ML estimates for possibly hypothetical materials

We ran ML-r2SCAN with HSE06's shift on amorphous 77.1SiO2–11.7Al2O3–11.2GeO2 (mol%) (remark: a learned potential made the glass; this method failed a lab check) and found that its estimated Tauc-plot optical bandgap is 5.91 eV.